AgSbTe4 (Cmcm, orthorhombic) | ML-r²SCAN | free-carrier plasma frequency 3.7 eV
ScRh3P2 (C2/m) | ML-r²SCAN | free-carrier plasma frequency 2.2 eV